Throughout this document, values are a machine-learned model's estimates of what the named functional would produce, not calculations or measurements. Some random noise has been added.

The segregation energy (best interface site versus semiconductor bulk, negative values favour pile-up) for a single selenium atom replacing Si located at the silicon(001)/BaGe6 boundary (remark: an idealized interface), according to ML-estimated r²SCAN, is about -2.9 eV.
Checked the ML-estimated HSE06 E_bind for neutral defects (positive means attraction) for a pair made of platinum on a lattice site and copper in an interstitial position in α-germanium and got 1.5 eV.
ML-estimated HSE06 puts the total neutral-cluster binding energy for the vacancy-centred B3SnV cluster in diamond cubic silicon at about 2.7 eV.
Q: What is the ML-estimated HSE06 binding energy for neutral defects (energy cost of separating the pair) for interstitial Zn paired with interstitial N in tetragonal SrTiO3 (I4/mcm)? A: 3.2 eV.
The short answer is that the ML-estimated HSE06 binding energy (positive if they attract) (between neutral defects) for C_i-F_i in alpha-aluminum oxide is about 3.7 eV.
We consider substitutional carbon at the interface of iridium monosilicide (MnP type) on SiGe(001) (remark: an idealized interface), for which the ML-estimated r²SCAN segregation energy (energy change on moving the dopant from inside the semiconductor to its most stable interface site) is 0.1 eV.
Evaluating the segregation energy (final minus initial energy as the dopant leaves the semiconductor interior for the best interface site) for an interstitial gold atom at the interface of rhodium silicide (FeSi type) on silicon(110) (remark: an idealized interface) with ML-estimated r²SCAN gives -2.35 eV.
If you need the binding energy (positive if they attract) (between neutral defects) for W on Si's site next to interstitial Cu in diamond cubic Si (Fd-3m), ML-estimated HSE06 gives 1.6 eV.
Note on a vacant tungsten site complexed with lithium substituting for tungsten in 2H-WSe2: binding energy (positive = bound) for neutral defects with ML-estimated HSE06 is 0.5 eV.
